## monoclinic BiVO4(010)/tetragonal Bi2O2Se(101) heterointerface
ML-r²SCAN+rVV10 with HSE06 band edges results
valence offset (film less substrate): -2.2 eV

## NiTl3Tb3K2Se8 [C2]
ML-r²SCAN+rVV10 results
mean electron effective mass: 3 m_e

## a-Ge62Se20Te18
ML-r²SCAN+D3 results
remark: a learned potential made the glass
predicted gap without tail states: 1.1 eV

## amorphous N68Al32 oxynitride with 16% N
ML-r²SCAN+rVV10 results
remark: a learned potential made the glass
Young's modulus: 58 GPa

## Cu2PtSr2 [Immm]
ML-r²SCAN results
predicted band gap: 0.0 eV

## MgTiLaN [P4/nmm]
ML-r²SCAN results
shear modulus: 38 GPa

## Ca3Li3Se8S4 [P21]
ML-r²SCAN results
remark: without LO-TO splitting
highest zone-center phonon frequency: 457 cm-1

## Ba2ScSbAu2Se6 [P-1]
ML-r²SCAN results
mean electron effective mass: 0.5 m_e

## AlPtNb [F-43m]
ML-r²SCAN results
electronic permittivity: 24

## amorphous 57.5B2O3-42.5SiO2 (mol%)
ML-r²SCAN+rVV10 results
remark: a learned potential made the glass
formation energy: -2.7 eV/atom

## neodymium disilicate (Nd2Si2O7) [P21/c], O_i, in the growth that favours it most
ML-r²SCAN with HSE06 band edges results
remark: further charges may be stable
formation energy with Fermi level in mid gap: 1.0 eV

## BL CrAgP2Se6
ML-r²SCAN+rVV10 results
remark: this method failed a lab check
work of separation: 0.26 J/m²

## a-Al0.71Si0.17Hf0.12O0.658N0.658
ML-r²SCAN+rVV10 results
remark: a learned potential made the glass
Young's modulus: 187 GPa

## Ta(110) on RhSi(001) (FeSi structure)
ML-r²SCAN+rVV10 results
remark: this method failed a lab check
work of separation: 4.3 J/m²

## Zn4As2S [Cmcm]
ML-r²SCAN results
hole mass: 0.3 m_e

## BaSi2O2N2 [Pbcn], P_Si
ML-r²SCAN with HSE06 band edges results
remark: further charges may be stable
transition level above valence band (+1/0): 4.4 eV

## Ge2RuB3 [P63/mmc]
ML-r²SCAN results
formation energy: 0.1 eV/atom

## amorphous 61.3Ta2O5-38.7WO3 (mol%)
ML-r²SCAN with HSE06's shift results
remark: a learned potential made the glass; this method failed a lab check
predicted Tauc gap: 4.2 eV

## amorphous Ti0.7Ta0.3O2.15 on monolayer MoTe2
ML-r²SCAN with hybrid band edges results
remark: a learned potential made the glass; this method failed a lab check
electron barrier: 0.0 eV

## Y3HfCuHO7 [Pbcn], neutral Cu vacancy, Cu-rich
ML-r²SCAN results
formation energy: 1.6 eV

## a-Ge35Sb40Se25
ML-r²SCAN with HSE06's shift results
remark: a learned potential made the glass; this method failed a lab check
predicted Tauc gap: 0.3 eV

## P63/mmc C(0001) on I4/mmm SnF4(001)
ML-r²SCAN+rVV10 with HSE06 band edges results
remark: this method failed a lab check
electron barrier: 0.0 eV

## GaNdBaO4 [Cmcm]
ML-rev-vdW-DF2 results
formation energy: -2.8 eV/atom

## Hf5SrSb2 [I4/mcm], (110) surface
ML-r²SCAN results
surface energy: 1.2 J/m2

## V3CrFe4Ge4Rh4 [Imm2]
ML-r²SCAN results
plasma frequency: 1.9 eV

## Sr4GeP4 [P42/nmc]
ML-HSEsol results
static dielectric constant: 15

## Fe2Tl2ZrSe4S [P-31m]
ML-r²SCAN+rVV10 results
formation energy: -0.8 eV/atom

## a-S15Si13Te61Se11
ML-r²SCAN+D3 results
remark: a learned potential made the glass
formation energy: -0.1 eV/atom

## FrNbSe2 [C2/c]
ML-r²SCAN+rVV10 results
mean electron effective mass: 1.7 m_e

## Ag3Al3La2Sr4B27 [R3m]
ML-r²SCAN results
formation energy: -0.3 eV/atom

## tetragonal MgF2(110)/tetragonal Ba2HfS4(001) heterointerface
ML-r²SCAN+rVV10 with HSE06 band edges results
valence offset (film less substrate): -5.0 eV

## Ba4AgTa3O12 [Im-3m], (211) surface
ML-r²SCAN results
surface energy: 1.0 J/m2